Estimated by a model fitted to DFT

sapphire (alumina), N_O-Li_Al by ML-HSE → binding energy (positive if they attract) (Li_Al(0) + N_O(+1) → Li_Al–N_O(+1)) 3.28 eV
4H-SiC (P63mc), Ni on C's site next to S on Si's site by ML-estimated HSE → binding energy (positive if they attract) (Ni_C(0) + S_Si(+1) → Ni_C–S_Si(+1)) 2.41 eV
baddeleyite-type hafnium oxide, Sc_Hf-Na_Hf by ML-estimated HSE → binding energy (positive if they attract) (Fermi level at the host's own trapped hole's level) 0.11 eV
beta-gallium oxide, Sn_Ga-I_O by ML-estimated HSE (remark: shallow levels aren't counted) → transition level below conduction band (+4/+3) 4.02 eV